formula; space group; functional; r2SCAN-calculated average linear thermal expansivity at T = 300 K [×10⁻⁶ K⁻¹]
TaCo₇Ge₂OsRh; I4/mmm, no. 139; ML-r2SCAN, quasi-harmonic to first order; 10.0
ThZr2O6; C2/m; ML-r2SCAN, quasi-harmonic to first order; 4.9